Machine-learning estimates, not calculations

formula  case  theory  result
θ-Al2O3  La_Al-S_O pair  surrogate HSE06  binding energy (positive if they attract) (between neutral defects) 0.23 eV
bixbyite In2O3  Si on the O sublattice and Y substituting for In on neighbouring sites  estimated HSE06  binding energy with the Fermi level at the host's own trapped hole's level -1.22 eV